Machine-learning estimates, not calculations

At the ML-estimated HSE06 level, B on the Hf sublattice paired with interstitial Cu at nearest-neighbour distance in monoclinic HfO2 (remark: shallow levels aren't counted) shows a 0/-1 thermodynamic level (from VBM) of 4.61 eV.
At the ML-predicted HSE06 level, niobium in place of one gallium atom paired with selenium substituting for oxygen in monoclinic Ga2O3 shows an energy released by the reaction Nb_Ga(0) + Se_O(0) → Nb_Ga–Se_O(0) of 0.09 eV.
According to estimated r2SCAN, Cr atom at an interstitial site in charge state +3 in litharge-type SnO has an activation energy for migration of 1.06 eV.
At the ML-estimated HSE06 level, Ge on Si's site next to interstitial Be in hafnon, HfSiO4 shows a neutral binding energy of 1.42 eV.
According to surrogate HSE06, a complex of hafnium replacing a gallium atom and oxygen at a nitrogen site in wurtzite GaN (P63mc) has a complex binding energy with E_F at the conduction band's bottom of -0.25 eV.
According to ML-predicted HSE06, a nearest-neighbor pair of a Ti_Ge substitution and lithium on the germanium site in quartz-type GeO2 has a binding energy (positive if they attract) (Li_Ge(-3) + Ti_Ge(0) → Li_Ge–Ti_Ge(-3)) of 0.3 eV.
At the ML-estimated r2SCAN level, Se_i in charge state -2 in ZrO2 (monoclinic) shows a kinetic barrier to long-range diffusion of 2 eV.
According to ML-estimated HSE06, interstitial H next to interstitial Na in α-quartz SiO2 has a binding energy (positive if they attract) (Fermi level at the valence band's top) of -1.13 eV.
According to ML-predicted HSE06, a nearest-neighbor pair of interstitial carbon and an yttrium atom occupying a titanium site in anatase TiO2 (I41/amd) has a neutral-state association energy of 2.88 eV.
At the surrogate HSE06 level, substitutional Ti on the B site with an extra Fe atom between lattice sites as its nearest neighbour in bulk hexagonal BN shows a binding energy of the -1 complex of 1.57 eV.
At the estimated HSE06 level, Si replacing an Al atom beside S in place of one O atom in α-Al2O3 (remark: shallow levels aren't counted) shows a transition level above valence band (+1/-1) of 6.7 eV.
At the ML-predicted r2SCAN level, Ni_Si–V_Si pair [+1] in Si (diamond-cubic) shows a kinetic barrier to long-range diffusion of 1.14 eV.
According to surrogate HSE06, zinc on the molybdenum site beside lithium replacing a molybdenum atom in 2H-MoS2 (P63/mmc) (remark: shallow levels aren't counted) has a ε(-1/-2) referenced to the valence band edge of 0.75 eV.
According to ML-HSE06, the Nb_Si-N_i pair in 4H-SiC has a binding energy at E_F = the valence band's top of 0.08 eV.
According to surrogate HSE06, interstitial Mn beside substitutional Ga on the Al sublattice in wurtzite AlN (P63mc) has a binding energy (positive if they attract) (Ga_Al(0) + Mn_i(+2) → Ga_Al–Mn_i(+2)) of 0.09 eV.
According to estimated r2SCAN, interstitial W with charge +2 in GaAs (F-43m) (zinc-blende) has a hopping barrier for long-range diffusion of 1.26 eV.
At the surrogate HSE06 level, a single Si atom replacing Hf with Sr on the Zr sublattice as its nearest neighbour in Hf0.5Zr0.5O2 in hafnia's polar orthorhombic form, with Hf and Zr in alternate (001) planes shows a binding energy (attraction positive) for Si_Hf(0) + Sr_Zr(-2) → Si_Hf–Sr_Zr(-2) of 0.84 eV.
At the ML-estimated HSE06 level, O in interstitial configuration in the +2 charge state in Si3N4 (P63/m) (β-phase) shows a migration enthalpy of 1.59 eV.
At the estimated HSE06 level, a single Cu interstitial adjacent to Be occupying one B site in zinc-blende BAs shows a binding energy for Be_B(-1) + Cu_i(+1) → Be_B–Cu_i(0) of 0.87 eV.
According to ML-estimated r2SCAN, Mn atom at an interstitial site, q = +1 in MgO (rock-salt) has an activation energy for migration of 0.43 eV.
At the ML-HSE06 level, the Li_Ga-Nb_In complex in crystalline InGaZnO4, with Ga and Zn ordered in rows shows an equilibrium binding energy at the conduction band's bottom of 1.44 eV.
At the ML-estimated HSE06 level, a nearest-neighbor pair of interstitial K and Zr replacing a La atom in hexagonal La2O3 shows an equilibrium binding energy at mid-gap of 0.3 eV.
At the estimated r2SCAN level, the -2 state of O-site Si with an adjacent O vacancy in LiTaO3 (R3c) (rhombohedral) shows a diffusion barrier of 3.77 eV.
At the ML-predicted HSE06 level, Sn at a site normally held by Ge and the C interstitial on neighbouring sites in α-Ge shows an energy released by the reaction Sn_Ge(0) + C_i(0) → Sn_Ge–C_i(0) of 0.22 eV.
At the ML-HSE06 level, interstitial N adjacent to C substituting for Sn in rutile SnO2 (P42/mnm) (remark: shallow levels aren't counted) shows a 0/-1 ionization level above the VBM of 2.51 eV.